Surrogate-model predictions

Calculations on the tetragonal ZrO$_2$ (100)/CaZn$_2$As$_2$ (0001) interface with ML-predicted r2SCAN+rVV10 yield a work of separation of 1.19 J/m2.

With ML-predicted r2SCAN+rVV10, we obtain for the Ti$_2$AlN (0001)/AlB$_2$ (0001) interface a work of separation of 7.07 J/m2.